Values estimated by a neural network for possibly hypothetical materials (not calculations):

We ran ML-r²SCAN+rVV10 on Ta3Mn2MoSe12 (P4/mmm, no. 123) and found that its ΔEf is -0.7 eV atom⁻¹.